formula & symmetry & functional & density of states effective mass for electrons [mₑ] \\
\hline
La$_{2}$InAsWO$_{10}$ & P$\bar{4}$2$_{1}$c & ML-r2SCAN+rVV10 & 2.1 \\
Zn$_{7}$Mo$_{16}$TcO$_{56}$ & P2 & ML-r2SCAN meta-GGA & 7 \\
B$_{9}$H$_{6}$ON & Pc & ML-r2SCAN+rVV10 & 4 \\
PdPb$_{2}$W$_{3}$F$_{18}$ & P$\bar{3}$1c & ML-r2SCAN meta-GGA & 18 \\
VSn3SbP2O14 & Pc & ML-r2SCAN+U & 7 \\
B$_{16}$H$_{20}$Cl$_{2}$NiO$_{10}$ & P$\bar{1}$ & ML-r2SCAN+rVV10 & 12 \\
Sr$_{2}$SbO$_{5}$ & Pnma & ML-r2SCAN meta-GGA & 6 \\
SrBi2TiO6 & R3 & ML-r2SCAN meta-GGA & 5 \\
Na$_{2}$ThPu$_{3}$O$_{12}$ & C2/m & ML-r2SCAN meta-GGA & 4 \\
BaMg$_{2}$Sb$_{2}$ & I4/mmm & ML-r2SCAN+rVV10 & 0.6 \\
Li$_{2}$PbSnF$_{6}$ & R3 & ML-r2SCAN+U & 1.8 \\
ordered Li$_{1.5}$Rb$_{0.5}$NaBi & P3m1 & ML-r2SCAN+rVV10 & 0.10 \\
Na2Ca3Ga12O23 & Pmn21 & ML-r2SCAN meta-GGA & 0.4 \\
BiCdSbO$_{5}$ & I$\bar{4}$m2 & ML-r2SCAN meta-GGA & 0.7 \\
RbNaGe2O5 & P21 & ML-r2SCAN meta-GGA & 0.4 \\
CdGa$_{4}$P$_{4}$Se & R3m & ML-r2SCAN meta-GGA & 0.19 \\